Output of a DFT surrogate for real and hypothetical materials (not calculations):

* Ta0.75Mg0.25O1.25N0.59 glass: ML-r2SCAN (remark: a learned potential made the glass) estimated band gap Eg including band-tail states 2.62 eV
* GeO2–Al2O3 glass (73.4 mol% GeO2, 26.6 mol% Al2O3): ML-HSE06 (remark: a learned potential made the glass) estimated band gap Eg including band-tail states 4.73 eV